# Approximate values from a learned model (not calculations)

| Compound | Symmetry | Theory | Formation energy per atom [eV per atom] |
|---|---|---|---|
| HgInAsS | R3m | ML-HSE06+D3 | -0.3 |
| NaPaTiO5 | C2/c | ML-r2SCAN | -3.3 |